ML estimates for known or invented materials

non-crystalline Hf₀.₆₂Al₀.₃₈O₀.₉₁N₀.₆ by ML-r²SCAN+rVV10 (remark: a learned potential made the glass) -> density 7.9 g/cm³
non-crystalline Ge₁₄Si₃₆Te₅₀ (at.%) by ML-r²SCAN+rVV10 (remark: a learned potential made the glass) -> density 4.4 g/cm³
non-crystalline (Ta₂O₅)₀.₄₃₉(HfO₂)₀.₅₆₁ by ML-r²SCAN+rVV10 (remark: a learned potential made the glass) -> density 8.3 g/cm³
non-crystalline (WO₃)₀.₇₃(ZnO)₀.₂₇ by ML-r²SCAN+rVV10 (remark: a learned potential made the glass) -> density 5.6 g/cm³